Within ML-r2SCAN+rVV10, melt-quenched amorphous Ga0.37C0.34H0.29 (density 2.045 g/cm³) (remark: a learned potential made the glass) is found to have a Young's modulus E of 123 GPa.

amorphous Si58Mg31Li11 oxide was studied in ML-r2SCAN+rVV10 (remark: a learned potential made the glass), where its dens. equals 2.54 g/cm³.

YMoSe4F (space group P21/c, no. 14) (at 300 kelvin) was studied in ML-DFT-r2SCAN, where its monoisotopic lattice thermal conductivity equals 1.68 W m-1 K-1.

Within ML-r2SCAN+rVV10 with HSE06 band edges, a film of CuPd(110) on BaF2(110) (fluorite structure) is found to have a Schottky barrier to the conduction band of 4.18 eV.

Within ML-r2SCAN+rVV10, Eu2CdAs2 (space group Cmc21, no. 36) is found to have a ΔH_f of -1.16 eV per atom.

melt-quenched amorphous Ge0.54Te0.36In0.1 was studied in ML-r2SCAN with HSE06's shift (remark: a learned potential made the glass; this method failed a lab check), where its predicted optical band gap (Tauc) equals 0.32 eV.

Within ML-DFT-r2SCAN, Sc3MgAl (space group P21/m, no. 11) is found to have a ρ(300 K) of 84 uOhm cm.

Within ML-r2SCAN+rVV10, R-3c Al2O3(01-12) deposited on R-3m LaSb5O12(10-14) (remark: this method failed a lab check) is found to have a work of separation of 1.40 J m-2.